Values estimated by a neural network for real and hypothetical materials (not simulated directly):

C14H18O12S2Cd in I-42m, (103) surface, from the bulk band edges
functional: ML-HSE06 hybrid DFT
IP: 6.77 eV

PrAc3S6(011) in P21/m, from the bulk band edges
functional: ML-HSE06 hybrid DFT
remark: 4f levels left out
IP: 5.97 eV

Mg2CrTaO6(111) in Fm-3m, from the bulk band edges
functional: ML-HSE06 hybrid DFT
IP: 5.95 eV

Y3Ge6N11(110) in P4bm, from the bulk band edges
functional: ML-r2SCAN meta-GGA
IP: 4.58 eV